According to ML-r²SCAN on a learned potential's paths, Pt vacancy migration in CrPt$_8$ intermetallic (No. 139) (path: the easiest) has a migration energy barrier of 1.49 eV. At the ML-r²SCAN+U level, the (10$\bar{1}$) surface of Ca$_2$CrNbO$_6$ (calcium chromium niobium oxide) (No. 14) (from the bulk band edges) shows an ionisation energy of 5.50 eV. According to ML-r²SCAN+rVV10, 1L platinum diselenide in contact with ruthenium aluminide (110) has an unrelaxed interfacial cleavage energy of 1.81 J/m^2. At the ML-r2SCAN level, Sr3MgRuO6 (R-3c) (at 300 K) shows a monoisotopic lattice thermal conductivity of 4.8 W/(m K).